Estimated by a model fitted to DFT

Calculations on the Y-Mn pair (Y_La–Mnᵢ) in hexagonal lanthanum sesquioxide (P3̄m1, #164) with ML-estimated HSE06 yield a pairing energy for neutral pair from neutral constituents (energy cost of separating the pair) of 0.25 eV.